Estimated by a model fitted to DFT

formula  space group  system  functional  result
HfZrO4  Pc  B on Hf's site next to Y on Zr's site, an ordered alloy  surrogate DFT-HSE06  pairing energy (B_Hf^+ + Y_Zr^0 -> (B_Hf–Y_Zr)^+, positive = bound) 1.36 eV
bixbyite Sc2O3  -  Cu diffusing interstitially, charge state +1  ML-estimated DFT-HSE06  migration barrier 0.83 eV